Surrogate-model predictions

Formula	Symmetry	System	Functional	Result
wurtzite gallium nitride	-	H$_{i}$–Ga$_{i}$ complex	ML-predicted DFT-HSE06	pair binding energy (n-type limit, E$_{F}$ = E$_{c}$, energy released on pairing) 1.77 eV
InGaZnO4	P2/m	B on Zn's site next to Te on O's site, an ordered alloy	ML-estimated DFT-HSE06	pair binding energy (neutral pair from neutral constituents, energy released on pairing) 0.87 eV
beta-gallium oxide	C2/m	Va$_{Ga}$–Va$_{Ga}$ complex	ML-DFT-HSE06	pair binding energy (neutral pair from neutral constituents, energy released on pairing) 1.65 eV
polar orthorhombic hafnium oxide	Pca2$_{1}$	N$_{O}$–Cd$_{Hf}$ complex	surrogate DFT-HSE06	pair binding energy (E$_{F}$ = E$_{v}$ + E$_{g}$/2, energy released on pairing) -0.4 eV